Estimates from a network trained on simulations for materials that may not exist (not first-principles results)

At the ML-r2SCAN+U level, Lu2NiTiO6 in R-3 shows a bulk modulus K of 182 GPa. At the ML-r2SCAN+U level, the (121) surface of NbGaO3 in Pnma (from the bulk band edges) shows a VBM depth below vacuum of 5.27 eV.